Calculated results with some random noise added

Within approximate HSE06, Ca on Ga's site next to Mg on Ga's site in β-Ga2O3 (space group C2/m) is found to have a 0/-1 thermodynamic level (from VBM) of 0.62 eV.
Within approximate HSE06, sulfur at an oxygen site next to a Li_i interstitial in monoclinic HfO2 (remark: S_O–Li_i(+5) may not be converged; a level of S_O–Li_i may be missing) is found to have a +5/+3 level relative to the VBM of 1.11 eV.
Within approximate HSE06, Si-site vanadium complexed with a Si monovacancy in 4H-silicon carbide (space group #186) (remark: vanadium_Si–v_Si(0) can rearrange into a lower defect; vanadium_Si–v_Si can rearrange into a lower defect) is found to have a transition level above valence band (0/-1) of 1.14 eV.
An extra, interstitial O atom in monoclinic ZrO2 was studied in approximate HSE06, where its transition level for 0/-2 relative to the VBM equals 2.26 eV.
One Zn atom in place of a host Al atom in the first coordination shell of Ge on the Al sublattice in wurtzite AlN (space group P63mc) was studied in approximate HSE06, where its +1/0 ionization level above the VBM equals 0.84 eV.